These calculated values have been blurred a little, so none is exact

When the nearest-neighbour pair of N on the C sublattice and P substituting for C in 4H-SiC (space group P63mc) is calculated with approximate HSE06, the equilibrium binding energy at the valence band's top is -0.07 eV. When one Be atom in place of a host B atom next to the N vacancy in h-BN (space group P63/mmc) is calculated with approximate HSE06, the (+2/0) level measured from the valence band maximum is -0.03 eV. When the Hf_Al-O_N pair in wurtzite AlN (space group P63mc) is calculated with approximate HSE06, the pair binding energy (Hf_Al(0) + O_N(+1) → Hf_Al–O_N(+1)) is 0.11 eV. When Sb occupying one Si site and the Si monovacancy side by side in diamond cubic Si is calculated with approximate HSE06, the pair binding energy for a Fermi level at the valence band's top is 0.46 eV. When Zr in place of one Hf atom paired with an O atom at an interstitial site in monoclinic HfO2 is calculated with approximate HSE06, the pair binding energy (Zr_Hf(0) + O_i(-2) → Zr_Hf–O_i(-2)) is 0.03 eV. When an Y atom occupying an Al site beside Si substituting for Al in sapphire (Al2O3) is calculated with approximate HSE06, the neutral-state association energy is 0.37 eV. When Al on the Hf site next to Al on the Zr site in Hf0.5Zr0.5O2 in hafnia's polar orthorhombic form, with Hf and Zr in alternate (001) planes is calculated with approximate HSE06 (remark: the host may rearrange around Al_Hf–Al_Zr(0)), the energy of the 0/-2 transition above the valence band top is 0.93 eV. We ran approximate HSE06 on iron in place of one gallium atom paired with phosphorus substituting for nitrogen in wurtzite GaN (space group P63mc) and found that its association energy for Fe_Ga(0) + P_N(0) → Fe_Ga–P_N(0) is 0.27 eV.